Estimates, from a fitted model

For each compound: ML-estimated shear modulus G [GPa]; ML-estimated highest phonon frequency [cm-1]
VBr5: 5.5 382
Nd$_{1.92}$Pr$_{0.08}$Mn$_3$Cu$_9$P$_7$: 56 354
YNi$_4$Sn (P6/mmm, hexagonal): 53 278
F$_{15}$Pt$_2$ScZn$_2$: 20 644
Zn$_2$Si: 51 263
Nb$_8$V: 36 240
Pt$_{0.05}$Au$_{0.95}$ (Fm$\bar{3}$m, cubic): 29 156
TiB$_{1.773}$O$_{0.197}$: 210 916
Ta$_{0.9}$Re$_{0.1}$ (Im$\bar{3}$m, cubic): 80 188
TaGa$_2$ (P6/mmm, hexagonal): 74 268
Cs$_3$Al$_3$As$_2$P$_2$: 14 448
Rh$_2$Pb$_2$S$_5$: 32 360
BRhPd: 70 636
Zn$_3$O: 31 368
AlAs2Nb2 (Cmmm): 74 377
DyNbTl2Te7: 15 227
LiCo$_{5.76}$Ru$_{0.24}$Ge$_6$: 80 400
Ca$_{2.99}$Mg$_{0.01}$Al$_{0.04}$Ga$_{1.96}$Si$_3$O$_{12}$: 90 979
Co$_2$F$_5$: 32 578
Sr$_4$Ga$_2$N (I4$_1$/amd, tetragonal): 24 360
Y$_{1.96}$Dy$_{0.04}$Ni$_{1.9}$Mg: 27 246
CsHoO$_2$: 46 472
Te$_{0.4}$S$_{0.6}$ (Im$\bar{3}$m, cubic): 12 361
Tb6Sn6CoH2O23: 72 1100